These calculated values have been blurred a little, so none is exact.

The table lists the approximate r2SCAN+rVV10 with HSE06 band edges Ev(film) - Ev(substrate) for P4/nmm LaCuOS(101) on P-3m1 SrMg2Sb2(0001) as about -1.8 eV.
The approximate r2SCAN+rVV10 with HSE06 band edges Ev(film) - Ev(substrate) for the cubic ZnSe(110)/rhombohedral CuGaO₂(011̄2) heterojunction is 0.1 eV.
The approximate r2SCAN+rVV10 with HSE06 band edges value of the Ev(film) - Ev(substrate) for the monoclinic SrNb₂O₆(010)/tetragonal Cu₂ZnGeS₄(110) heterojunction is about -2.83 eV.
The predicted Ev(film) - Ev(substrate) for P212121 ZnO2H2(001) on Fm-3m Na2Te(110), using approximate r2SCAN+rVV10 with HSE06 band edges, is about -1.82 eV.
At the approximate r2SCAN+rVV10 with HSE06 band edges level, the Ev(film) - Ev(substrate) for the tetragonal AlInAs₂(100) [zincblende (110)]/cubic BN(110) heterojunction is 2.8 eV.
For the orthorhombic Ag₂BaSnSe₄(010)/rhombohedral RbNdS₂(0001) heterojunction (remark: 4f levels left out), the Ev(film) - Ev(substrate) expected from approximate r2SCAN+rVV10 with HSE06 band edges is about -0.8 eV.
Based on approximate r2SCAN+rVV10 with HSE06 band edges, the Ev(film) - Ev(substrate) for the orthorhombic CaMnO₃(001)/cubic CeO₂(110) heterojunction is estimated at about -0.4 eV.
For the rock-salt MgO(100)/cubic SrO(100) heterojunction, the Ev(film) - Ev(substrate) at the approximate r2SCAN+rVV10 with HSE06 band edges level of theory is about -0.84 eV.
We report the approximate r2SCAN+rVV10 with HSE06 band edges Ev(film) - Ev(substrate) for the cubic RuSi(100)/tetragonal CdZnTe₂(100) [zincblende (110)] heterojunction as about 0.1 eV.
Estimated Ev(film) - Ev(substrate) for Cmcm Ta3N5(110) on R-3c LaAlO3(01-12) (approximate r2SCAN+rVV10 with HSE06 band edges): about 1.64 eV.
